These calculated values have been blurred a little, so none is exact.

Approximate r²SCAN+rVV10 with HSE06 band edges valence-band offset (bottom layer minus the top layer) for the GeS/MoS2 vdW heterojunction (remark: this method failed a lab check: barrier for holes): about -0.46 eV.
Within the approximate r²SCAN+rVV10 with HSE06 band edges approximation, the valence-band offset (bottom layer minus the top layer) for the ZnPS3/arsenene vdW heterojunction (remark: this method failed a lab check: barrier for holes) takes the value about 1.4 eV.
If approximate r²SCAN+rVV10 with HSE06 band edges is used for the LaOCl/HfNCl vdW heterojunction (remark: this method failed a lab check: barrier for holes), the resulting valence-band offset (bottom layer minus the top layer) is 0.47 eV.
Method: approximate r²SCAN+rVV10 with HSE06 band edges; property: valence-band offset (bottom layer minus the top layer); structure: MgAl2Se4 on MoSTe (remark: this method failed a lab check: barrier for holes); value: about 0.63 eV.
What does approximate r²SCAN+rVV10 with HSE06 band edges give for the valence-band offset (bottom layer minus the top layer) of the PtSSe/PtTe2 vdW heterojunction (remark: this method failed a lab check: barrier for holes)? 1.49 eV.
As for PtSTe on InSe (remark: this method failed a lab check: barrier for holes), the valence-band offset (bottom layer minus the top layer) with approximate r²SCAN+rVV10 with HSE06 band edges comes out at about -1.1 eV.
In approximate r²SCAN+rVV10 with HSE06 band edges, the valence-band offset (bottom layer minus the top layer) associated with the Ca(OH)2/SnS vdW heterojunction (remark: this method failed a lab check: barrier for holes) is 1.3 eV.
The predicted valence-band offset (bottom layer minus the top layer) for the ScOBr/CdBr2 vdW heterojunction (remark: this method failed a lab check: barrier for holes), using approximate r²SCAN+rVV10 with HSE06 band edges, is 1.1 eV.
According to approximate r²SCAN+rVV10 with HSE06 band edges, the valence-band offset (bottom layer minus the top layer) for the GaSe/PbBi2Te4 vdW heterojunction (remark: this method failed a lab check: barrier for holes) equals about 0.93 eV.
